{"formula": "BaZn2GaO4F", "sg": "I4/mcm", "xc": "ML-DFT-HSE06", "estimated band gap [eV]": 4.12}
{"formula": "Fe4YAs12", "sg": "Im-3", "xc": "ML-DFT-r2SCAN", "plasma frequency [eV]": 1.34}